These calculated values have been blurred a little, so none is exact.

Note that the approximate r²SCAN+rVV10 with HSE06 band edges band offset CBM(ScF3) − CBM(Cu2HgGeS4) for cubic ScF3(100)/tetragonal Cu2HgGeS4(001) is 0.80 eV.
With exchange and correlation described by approximate r²SCAN (VASP, unrelaxed, k points: 4), the electron barrier height shift for Se for Si in plane 2 (site 2, with 4 Si as neighbours) at a contact of amorphous Ni0.50Si0.50 on Si, sample 4 is about -0.89 eV.
[approximate HSE] The migration energy along [1 1 1] for interstitial arsenic (As(i)) diffusion in Al5O12Y3 (Ia-3d, #230, garnet, q = +3) is about 0.50 eV.
According to approximate r²SCAN with HSE06 band edges, the Schottky barrier Φp for the Sc5Pb3–GaSb(001) interface (remark: this method failed its lab check) equals 0.84 eV.
In this work, the separation work for hexagonal Tm(10-10)/hexagonal WSe2(0001) (remark: this method failed a lab check: work of separation) at the approximate r²SCAN+rVV10 level is about 1.40 J m⁻².
